formula; functional; valence band step from the substrate to the film [eV]
I-43m Li3NbO4(110) on I41/amd CaCrO4(101); ML-r²SCAN+rVV10 with HSE06 band edges; 0.58
Fd-3m Co3O4(100) on P4/nmm BaHI(001); ML-r²SCAN+rVV10 with HSE06 band edges; -0.92